GeIn₂MgN₄ [Pc, #7] by ML-r2SCANh (remark: without LO-TO splitting) => highest zone-center phonon 729 cm-1
LaHfTaO6 [P312] by ML-r2SCANh (remark: without LO-TO splitting) => highest zone-center phonon 745 cm-1
BrIORa [Pnma, #62] by ML-r2SCAN (remark: without LO-TO splitting) => highest zone-center phonon 715 cm-1
C₅Ge₄Hf₈La₂ [Pmmn, #59] by ML-r2SCAN (remark: without LO-TO splitting) => highest zone-center phonon 690 cm-1
calcium yttrium silver selenide CaYAgSe₃ [C2/m, #12] by ML-r2SCAN (remark: without LO-TO splitting) => highest zone-center phonon 219 cm-1
cobalt silver oxide CoAgO₂ [P6₃/mmc, #194] by ML-r2SCAN+U (remark: without LO-TO splitting) => highest zone-center phonon 693 cm-1
BaCaGdNbO₆ [F4̄3m, #216] by ML-PBE0 (remark: without LO-TO splitting) => highest zone-center phonon 820 cm-1
C₂H₂₀CdN₆O₁₂S₂ [P1̄, #2] by ML-PBE0 (remark: without LO-TO splitting) => highest zone-center phonon 3665 cm-1
strontium molybdenum telluride Sr₃MoTe₅ [Pma2, #28] by ML-r2SCAN+rVV10 (remark: without LO-TO splitting) => highest zone-center phonon 224 cm-1
CCaNa₃O₇P [P2₁/m, #11] by ML-r2SCAN (remark: without LO-TO splitting) => highest zone-center phonon 1507 cm-1
ordered Mg₀.₂₄Zn₀.₃₆Cd₀.₄S [P6₃/mmc, #194] by ML-r2SCAN+rVV10 (remark: without LO-TO splitting) => highest zone-center phonon 411 cm-1
Mg3OSe2 [P-3m1] by ML-r2SCAN+rVV10 (remark: without LO-TO splitting) => highest zone-center phonon 479 cm-1
Fe₃Ge₂O₈ [Cmce, #64] by ML-r2SCAN+U (remark: without LO-TO splitting) => highest zone-center phonon 825 cm-1
sodium zinc fluoride Na₂ZnF₄ [P2₁/c, #14] by ML-r2SCAN (remark: without LO-TO splitting) => highest zone-center phonon 491 cm-1
Mg2Rh5PtB2 [P4/mbm] by ML-r2SCAN (remark: without LO-TO splitting) => highest zone-center phonon 566 cm-1
bismuth gold sulfide BiAuS₃ [Pbcm, #57] by ML-r2SCAN (remark: without LO-TO splitting) => highest zone-center phonon 365 cm-1
Ti₃MoRe₂ intermetallic [Cmmm, #65] by ML-r2SCAN (remark: without LO-TO splitting) => highest zone-center phonon 315 cm-1
Co4Cu6Bi10O35 [Imma] by ML-r2SCAN (remark: without LO-TO splitting) => highest zone-center phonon 656 cm-1
Sc5Pt10Si16 [F-43m] by ML-r2SCAN (remark: without LO-TO splitting) => highest zone-center phonon 480 cm-1
Mg8Sc15BO32 [R-3m] by ML-PBE0 (remark: without LO-TO splitting) => highest zone-center phonon 766 cm-1
Ca5TeS4 [C2/m] by ML-r2SCAN+rVV10 (remark: without LO-TO splitting) => highest zone-center phonon 294 cm-1
Sr₂ZnCu₄Ru intermetallic [P1, #1] by ML-r2SCAN (remark: without LO-TO splitting) => highest zone-center phonon 259 cm-1
Al3VB2S6O4 [P-1] by ML-r2SCAN (remark: without LO-TO splitting) => highest zone-center phonon 1410 cm-1
Lu2Zr4O11 [Cm] by ML-r2SCAN (remark: without LO-TO splitting) => highest zone-center phonon 738 cm-1
lanthanum scandium iron silicide La₃Sc₂Fe₂₀Si₁₀ [P4/n, #85] by ML-r2SCAN (remark: without LO-TO splitting) => highest zone-center phonon 405 cm-1
scandium gallium oxide ScGa₃O₆ [Cm, #8] by ML-r2SCANh (remark: without LO-TO splitting) => highest zone-center phonon 772 cm-1
MgCd2O4 [Fd-3m] by ML-r2SCAN (remark: without LO-TO splitting) => highest zone-center phonon 622 cm-1
titanium nickel phosphide Ti₃Ni₂₀P₆ [Fm3̄m, #225] by ML-r2SCAN (remark: without LO-TO splitting) => highest zone-center phonon 457 cm-1
Ag₂GeHgS₂Se₂ [Fmm2, #42] by ML-r2SCAN+rVV10 (remark: without LO-TO splitting) => highest zone-center phonon 352 cm-1
potassium magnesium manganese fluoride K₂MgMnF₆ [P2₁/c, #14] by ML-r2SCAN+U (remark: without LO-TO splitting) => highest zone-center phonon 514 cm-1
N₇OSn₈ [Fm3̄m, #225] by ML-r2SCAN (remark: without LO-TO splitting) => highest zone-center phonon 521 cm-1
barium aluminum yttrium oxide BaAl₂Y₂O₇ [R32, #155] by ML-r2SCAN (remark: without LO-TO splitting) => highest zone-center phonon 873 cm-1